However they are worded, all statements below give machine-learned estimates of the named method's results, not calculations or measurements. Some random noise has been added.

In the case of the Nb(110)/PtCoO2(01-12) interface with 9.4 atoms/nm² of O (remark: not checked against measurements), the work of separation (relaxed separated slabs minus the joined interface, per unit area, with the impurity on its preferred side) from estimated r²SCAN is about 1.8 J/m^2.
In this work, the total binding energy (fully separated minus clustered, neutral charge states throughout) for a cluster of three Sn and one N substituted next to a vacancy in diamond cubic silicon (Fd-3m) at the estimated HSE level is about 5.01 eV.
For a single Co interstitial added to the Se4V cluster in Si (remark: all defects neutral), we find the estimated HSE interstitial-to-cluster binding energy to be 0.7 eV.
When the Ag_i defect at the plane of contact between Er and Si(001) (remark: an idealized interface) is treated with estimated r²SCAN, the interface segregation energy (referenced to the dopant inside the semiconductor, negative if the best interface site attracts it) is -2.9 eV.
The estimated HSE binding energy (positive if they attract) (between neutral defects) for a complex of a nitrogen interstitial defect and a scandium interstitial defect in zinc blende Si0.5Ge0.5 (an ordered alloy) is 2.89 eV.
Method: estimated r²SCAN; property: solute segregation energy (energy with the dopant at its preferred interface site less that with it in the semiconductor); structure: an interstitial Ru atom at the Si(111) face beneath a layer of CaAl2 (remark: an idealized interface); value: -2.1 eV.
For reference, the estimated r2SCAN+rVV10 work of separation (relaxed separated slabs minus the joined interface, per unit area, with the impurity on its preferred side) for the Au(111)/VB(101) boundary decorated with 11.8 atoms of S per square nanometre (remark: this method has passed no lab check, and failed one on pairs that react) is 0.35 J/m^2.
Based on estimated r²SCAN, the dopant segregation energy (best interface site relative to the semiconductor interior, negative if the interface is preferred) for the Sn_Si substitutional defect at the interface of ZrSi (FeB type) on Si(110) (remark: an idealized interface) is estimated at -0.1 eV.
Entry for a pair made of chlorine on a lattice site and molybdenum on a lattice site in diamond cubic elemental silicon (Fd-3m): estimated HSE association energy (neutral defects, > 0 is attractive) = 1.3 eV.
With the estimated r²SCAN functional, the interface segregation energy (referenced to the dopant inside the semiconductor, negative if the best interface site attracts it) for B substituting for Si where NbAu2 (relaxed from COD 1510446) meets Si(111) (remark: an idealized interface) works out to -1.0 eV.
For the defect in diamond cubic Si made by adding an extra N atom between lattice sites to a single AlV defect (remark: all defects neutral), we find the estimated HSE interstitial trapping energy to be about 4.15 eV.
The estimated r²SCAN segregation energy per atom (most stable interface position minus a position inside the semiconductor) for a single Ga atom replacing Si at the plane of contact between Cu and Si(110) (remark: an idealized interface) is -0.9 eV.
In this work, the relaxed film-substrate work of separation for the Rh(111)/LaAlO3(10-10) boundary decorated with 0.38 ML of H (remark: not checked against measurements) at the estimated r²SCAN level is about 0.8 J/m^2.
System: an adsorbed Nb atom with Cl occupying one S site as its nearest neighbour in 1L MoS2; functional: estimated HSE; neutral binding energy (referenced to the two isolated neutral defects, positive if pairing is favoured): 2.62 eV.
For one Ag atom in an interstitial position at the interface between CaGe (CrB type) and Si(110) (remark: an idealized interface), estimated r²SCAN gives the best-site segregation energy as -2.31 eV.
